Surrogate-model predictions

[estimated r2SCAN+rVV10] C2/c BiVO4(110) on C2/c GdNbO4(110): work of separation = 1.4 J m⁻²
[estimated r2SCAN+rVV10] PtIn2 (111) [Fm-3m]/Ni (100) [Fm-3m]: work of separation = 2.6 J m⁻²
[estimated r2SCAN+rVV10] NbIr3 (100) [Pm-3m]/NbN (10-10) [P-6m2]: work of separation = 3.7 J m⁻²
[estimated r2SCAN+rVV10] IrGe4 (10-10) [P3121]/Nb2C (201) [Pnma]: work of separation = 3.6 J m⁻²
[estimated r2SCAN+rVV10] Zr5Te4 (110) [I4/m]/Na2S (110) [Fm-3m] (remark: this method failed a lab check: work of separation): work of separation = 0.6 J m⁻²
[estimated r2SCAN+rVV10] YRh2 (111) [Fd-3m]/NdGaO3 (110) [Pnma] (remark: this method failed a lab check: work of separation): work of separation = 2.6 J m⁻²
[estimated r2SCAN+rVV10] PtCoO2 (0001) [R-3m]/ZrNi3 (10-10) [P63/mmc]: work of separation = 5.8 J m⁻²
[estimated r2SCAN+rVV10] GeTe (111) [Fm-3m]/MgB4 (100) [Pnma]: work of separation = 0.9 J m⁻²
[estimated r2SCAN+rVV10] I4/mcm Co2B(110) on I4/mmm Ba2ZrO4(001) (remark: this method failed a lab check: work of separation): work of separation = 1 J m⁻²
[estimated r2SCAN+rVV10] Pnnm RuSb2(110) on Pnma BaCl2(001): work of separation = 0.3 J m⁻²
[estimated r2SCAN+rVV10] Ce(111) on Zr-ended Zr2SnC(0001) (211 MAX structure) (remark: this method has passed no lab check, and failed one on pairs that react): work of separation = 2.7 J m⁻²
[estimated r2SCAN+rVV10] C2/c GdNbO4(010) on P-3m1 SrZn2P2(0001): work of separation = 0.7 J m⁻²
[estimated r2SCAN+rVV10] RuAl (100) [Pm-3m]/AlN (11-20) [P63mc] (remark: this method failed a lab check: work of separation): work of separation = 3 J m⁻²
[estimated r2SCAN+rVV10] Fd-3m SrPd2(111) on Pm-3m RuAl(100): work of separation = 2.8 J m⁻²
[estimated r2SCAN+rVV10] Fm-3m Ir(100) on Pm-3m ZrRu(110): work of separation = 5.9 J m⁻²
[estimated r2SCAN+rVV10] Pnma SrHfO3(010) on Fd-3m ZnRh2O4(100): work of separation = 2.2 J m⁻²
[estimated r2SCAN+rVV10] V (110) [Im-3m]/PdHg (110) [P4/mmm]: work of separation = 3.4 J m⁻²
[estimated r2SCAN+rVV10] Cmc21 Ca3Ti2O7(100) on R-3m NaYS2(10-14): work of separation = 1.5 J m⁻²
[estimated r2SCAN+rVV10] I4/m Nb5Se4(110) on R-3c Al2O3(01-12) (remark: this method failed a lab check: work of separation): work of separation = 0.8 J m⁻²
[estimated r2SCAN+rVV10] R-3m KSmS2(0001) on P63/mmc Zr2N2S(0001): work of separation = 0.3 J m⁻²
[estimated r2SCAN+rVV10] InN (10-10) [P63mc]/MgSiAs2 (001) [I-42d]: work of separation = 1.7 J m⁻²
[estimated r2SCAN+rVV10] CoPt (001) [P4/mmm]/ZnGeN2 (010) [Pna21] (remark: this method failed a lab check: work of separation): work of separation = 3 J m⁻²
[estimated r2SCAN+rVV10] Fe3Al (110) [Fm-3m]/LaPd3 (110) [Pm-3m]: work of separation = 3.6 J m⁻²
[estimated r2SCAN+rVV10] Ta2GaC (0001) [P63/mmc]/GdTaO4 (001) [P2/c] (remark: this method failed a lab check: work of separation): work of separation = 2.1 J m⁻²